Surrogate-model predictions

Calculations on scandium(0001) on S-terminated Ti₂SC(0001) with ML-predicted r2SCAN+rVV10 (remark: this method has passed no lab check, and failed one on pairs that react) yield a work of separation of 3.79 J m-2.
Calculations on I41/a BaMoO4(001) on C2/m Gd3BiO3(100) with ML-predicted r2SCAN+rVV10 yield a work of separation of 1.02 J m-2.